Estimates, from a fitted model

Columns: ML-estimated band gap [eV]; ML-estimated Debye temperature [kelvin]
Rb0.5Cs1.5Hg3Se4 1.90, 122
Br6Cs2InNa 3.53, 147
SrNi2SnO4 1.57, 360
SrCdSiO3.2S0.8 (#40) 3.96, 361
Ga1.3Sb0.7Te0.15 0.55, 230
Mg0.12Sr1.88Sb2Ge3O2 0.98, 228
Cs0.1K0.9BF4 10.99, 243
Sr0.9Zn0.1Br2 5.85, 176
CsSn0.46Ge0.54Br3 2.01, 140
NaP3Se2O12 4.98, 369
Ba2Ru0.4Ir0.6O4 0.26, 313
Bi2Te2.7S0.3 0.22, 163
Cs2Te0.9Sn0.1Br6 2.18, 119
Pb0.9Sr0.1S 0.91, 201
Cd3PS4I 2.67, 194
FeZnW3O8 1.24, 394